crystal	symmetry	case	method	remark	result
KFePO4	Cmcm	at 300 K	ML-r2SCAN+U	-	isotopically pure lattice thermal conductivity 3.10 W/(m K)
TiN(100) [Fm-3m]/Ge(111) [Fd-3m] stack	-	-	ML-r2SCAN+rVV10 with HSE06 band edges	this method failed a lab check	electron barrier 0.89 eV
Na5VCl8	Cmmm	neutral sodium vacancy (Vac_Na), Na-rich	ML-r2SCAN+U+rVV10	-	formation energy 3.95 eV
Zn0.0625Mg0.9375S–GaAs0.3125Sb0.6875 heterointerface, strained to InAs0.625Sb0.375 (001)	-	-	ML-HSE06 + SOC	this method failed a lab check	electron barrier from the first layer into the second -0.60 eV
FeScSe3	Cmc21	-	ML-r2SCAN and r2SCAN+rVV10	-	electronic permittivity 10.4
NiSi2(110) [Fm-3m]/GaSe(0001) [P63/mmc] stack	-	-	ML-r2SCAN+rVV10 with HSE06 band edges	this method failed a lab check	electron barrier 0.90 eV
Gd7LuO12	I212121	(102) surface plane	ML-DFT-r2SCAN	-	ionization potential 4.78 eV
AlVWO6	P42nm	-	ML-r2SCAN+U	-	estimated band gap 1.36 eV
CaIr6Ge3Ga	P-6m2	-	ML-DFT-r2SCAN	-	bulk modulus 222 GPa
AlN–In0.375Al0.625N heterointerface, strained to Al0.25Ga0.75N (10−10)	-	-	ML-HSE06 + SOC	this method failed a lab check	electron barrier from the first layer into the second -1.55 eV
La2O2S(0001) [P-3m1]/ZnGeP2(110) [I-42d] junction	-	-	ML-r2SCAN+rVV10	this method failed a lab check	work of separation 0.85 J/m²
amorphous Ni80Mg11Y9 oxide	-	-	ML-r2SCAN+rVV10	a learned potential made the glass	density 5.37 g/cm³
Ni2ScNbO6	P21/c	(10-1) surface plane	ML-DFT-r2SCAN	-	surface energy 1.30 J/m2
RuAl(110) [Pm-3m]/AgYTe2(101) [P-421m] stack	-	-	ML-r2SCAN+rVV10 with HSE06 band edges	this method failed a lab check	electron barrier 0.73 eV
Ba3GaTiN4	C2	(011) surface plane, from the bulk band edges	ML-DFT-r2SCAN	-	ionization potential 2.05 eV
Ti43Al7Se50 glass	-	-	ML-r2SCAN+rVV10	a learned potential made the glass	density 4.52 g/cm³